Properties predicted by machine learning for possibly hypothetical materials.

Formula & Space group & Case & Theory & Result \\
\hline
amorphous Si57Sr43 oxide & - & - & an ML model of a learned potential & volumetric mass density 3.4 g/cm^3 \\
CrPt3Cu2 & Cmmm & (001) surface & ML-r2SCAN meta-GGA & γ$_{surf}$ 1.9 J m-2 \\